non-crystalline As44Ge26Se30 by ML-r2SCAN meta-GGA (remark: a learned potential made the glass) -> static dielectric constant 14.5
non-crystalline 39.9Ta2O5–50.3WO3–9.8GeO2 (mol%) by ML-r²SCAN with HSE06's shift (remark: a learned potential made the glass; this method failed a lab check) -> estimated Tauc gap 4.19 eV
Rh2Mo4Nb3Ta6 in P42/mcm by ML-r2SCAN meta-GGA -> plasma frequency 4.47 eV
Al3MoV12 in Pmmm by ML-r2SCAN meta-GGA -> shear modulus 62 GPa
Fe4Li9Na8O16 in P1 by ML-r²SCAN+U -> estimated band gap 0.76 eV
AgZnF6 in P21/c by ML-r²SCAN+U -> electron effective mass 4.0 m_e
single-layer WSSe (S side down)/copper(111) interface by ML-r²SCAN+rVV10 -> unrelaxed work of separation 0.84 J/m²
Cd2SiTe4 in I-42m, neutral tellurium-site vacancy, under tellurium-rich conditions by ML-r2SCAN meta-GGA -> formation energy 2.05 eV